- YFe2TePdS4 in #8: ML-r²SCAN+rVV10 estimated VBM–CBM gap 0.00 eV